Estimates, from a fitted model

ML-estimated longitudinal acoustic velocity [km/s]
Li2ZnSn5, 3.41
ZrPtPd, 4.49
Li3Cr3F16S2, 4.48
Ce4CdN5, 5.3
Ta2TlO, 3.94
Ba2Mg3In2Ni2O10, 5.7
HgSb, 2.69
Eu0.1Sr0.9S, 4.98
CsBr0.99F0.01, 2.44
Zn2Si0.44Sn0.5335Ge0.0165P0.01, 4.41
Cu0.9Ag0.1InTe2, 3.50
Ag2Se0.96S0.04, 3.07
Y2Mg3Cu9P7 [P-6], 5.5
Mg2GaSi3Ru9, 6.2
Ni2SiH2O5, 6.6
Pd0.3Sn0.7F2, 3.03
Cs0.9Rb0.1, 1.52
CaNi(CO3)2, 7.0
La2Sr3Cu9Sb7, 3.94
YbBiS, 3.08
HfRuSb, 4.54
K2.55Rb0.45GeO3NH2 [P-1, triclinic], 4.25
EuCo2As1.73P0.27, 4.21
Eu3Al4Ni4, 4.40
TiFeS, 7.1
Nd0.02Pr0.98, 2.71
Nd2AlCo7B3C, 6.2
Be2VO4, 9.3
Sn0.96In0.04O2, 6.9
HfNiBi, 3.78
LuPt0.98Co0.02Ge, 4.05
La2CdF8, 4.73